Estimates for ideal, clean interfaces

* bcc Nb (100)/fcc Th (111): ML-r2SCAN+rVV10 work of separation (WoS) 3.21 J m⁻²
* ZrSi2-type HfGe2 (021)/fluorite-type NiSi2 (110): ML-r2SCAN+rVV10 work of separation (WoS) 1.64 J m⁻²
* hexagonal WC (10-10)/tetragonal HgCdTe2 (112) [zincblende (110)]: ML-r2SCAN+rVV10 (remark: this method failed a lab check: work of separation) work of separation (WoS) 0.84 J m⁻²
* Cd(0001) on Al2SiO5(001) (andalusite structure): ML-r2SCAN+rVV10 (remark: this method failed a lab check: a work of adhesion's change between two substrates) interfacial cleavage energy 0.52 J m⁻²
* tetragonal CuAl2 (101)/orthorhombic InS (010): ML-r2SCAN+rVV10 (remark: this method failed a lab check: work of separation) work of separation (WoS) 1.49 J m⁻²
* cubic MgAg (100)/orthorhombic Pd3S (110): ML-r2SCAN+rVV10 work of separation (WoS) 3.16 J m⁻²
* fcc Pd (100)/tetragonal Rb2CaH4 (001): ML-r2SCAN+rVV10 (remark: this method failed a lab check: work of separation) work of separation (WoS) 1.28 J m⁻²
* Fm-3m NbN(100) on R-3m PdCoO2(0001): ML-r2SCAN+rVV10 work of separation (WoS) 3.58 J m⁻²